Surrogate-model predictions

| compound | functional | remark | separation work [J/m^2] |
|---|---|---|---|
| F-43m SiC(110) with a Pnma SrRuO3(100) overlayer | surrogate r2SCAN+rVV10 | this method failed a lab check: work of separation | 3.35 |
| Cmcm ScGe2(010) with an Imm2 Cu2GeTe3(010) overlayer | surrogate r2SCAN+rVV10 | - | 1.18 |
| P3_121 GaPO4(10-12) with a Fm-3m Rb2O(110) overlayer | surrogate r2SCAN+rVV10 | - | 1.03 |
| Cmc2_1 Bi2GeO5(100) with a F-43m CdS(110) overlayer | surrogate r2SCAN+rVV10 | - | 0.63 |
| Fd-3m Si(111) with a P6_3/mmc NiSb(0001) overlayer | surrogate r2SCAN+rVV10 | this method failed a lab check: work of separation | 3.77 |
| P-42_1m BaSe3(100) with an Im-3m Fe(110) overlayer | surrogate r2SCAN+rVV10 | this method failed a lab check: work of separation | 2.34 |
| Pm-3m LaMg(110) on Pnma LaInO3(110) | surrogate r2SCAN+rVV10 | this method failed a lab check: work of separation | 2.62 |
| I4/mmm VNi3(001) on R-3c Ga2O3(10-11) | surrogate r2SCAN+rVV10 | this method failed a lab check: work of separation | 3.1 |
| P63/mmc PdTe(10-11) on P-3m1 Ta2C(01-11) | surrogate r2SCAN+rVV10 | - | 2.43 |
| Pnma Ca2Si(011) with a R-3 ZnTiO3(10-14) overlayer | surrogate r2SCAN+rVV10 | - | 1.78 |
| Fm-3m Na2O(110) with an I-42d MgGeP2(110) overlayer | surrogate r2SCAN+rVV10 | - | 1.6 |
| P42/mnm SnO2(110) on F-43m ZrCoBi(110) | surrogate r2SCAN+rVV10 | - | 1.98 |
| P-4m2 CdZnTe2(112) [zincblende (110)] on Imma Zn2SnO4(100) [spinel (110)] | surrogate r2SCAN+rVV10 | - | 0.95 |
| Cmce P(010) with a P4/mmm MnIr(101) overlayer | surrogate r2SCAN+rVV10 | this method failed a lab check: work of separation | 2.04 |
| I4/mmm Pt2Si(100) on P63/mmc Os(0001) | surrogate r2SCAN+rVV10 | - | 4.19 |
| I-42d ZnSiAs2(101) with a P6_3/mmc Sm(0001) overlayer | surrogate r2SCAN+rVV10 | this method failed a lab check: work of separation | 1.87 |
| Fm-3m InTe(111) with a R-3c Ti2O3(01-12) overlayer | surrogate r2SCAN+rVV10 | - | 0.91 |
| P6_3/mmc Zr(10-10) with an Ibam Ti6Ge5(010) overlayer | surrogate r2SCAN+rVV10 | - | 3.6 |
| Pn-3m Cu2O(110) with a Fddd Ag2SO4(011) overlayer | surrogate r2SCAN+rVV10 | - | 1.5 |
| Pnma HfSi(110) on Pm-3m K3OI(110) | surrogate r2SCAN+rVV10 | this method failed a lab check: work of separation | 1.65 |
| Pmmn Cu3Al(100) with a Pm-3m YZn(110) overlayer | surrogate r2SCAN+rVV10 | - | 2.73 |
| C2/m Ga2O3(100) with a Pm-3m RbGeI3(100) overlayer | surrogate r2SCAN+rVV10 | - | 0.26 |
| P6_3/mmc Cr2AlC(0001) with a P6/mmm La10Si8O3(10-10) overlayer | surrogate r2SCAN+rVV10 | - | 3.1 |
| P4/mmm PdHg(110) with a Fm-3m Ag(100) overlayer | surrogate r2SCAN+rVV10 | - | 2.04 |
| Pm-3m LuMg(110) with a P6_3/mmc Ru(10-10) overlayer | surrogate r2SCAN+rVV10 | - | 4.27 |
| R-3m GaGeTe(0001) with a Pnma PtSi(100) overlayer | surrogate r2SCAN+rVV10 | this method failed a lab check: work of separation | 0.42 |
| Fd-3m Pd13Te3(100) on Fm-3m YSb(100) | surrogate r2SCAN+rVV10 | - | 2.5 |
| Pnma ZrGe(110) with a Cmcm ZrSi2(021) overlayer | surrogate r2SCAN+rVV10 | - | 2.42 |
| P6_3/mmc Zr2InN(0001) with a Pm-3m LaSn3(111) overlayer | surrogate r2SCAN+rVV10 | - | 3.34 |
| P4_2/nmc ZrO2(101) with a Fm-3m Co(111) overlayer | surrogate r2SCAN+rVV10 | this method failed a lab check: work of separation | 1.44 |
| Fm-3m HoS(100) on Fm-3m Pd(110) | surrogate r2SCAN+rVV10 | - | 3.02 |
| Imma BaAg2(011) with a P-31m Ta2N(0001) overlayer | surrogate r2SCAN+rVV10 | - | 2.19 |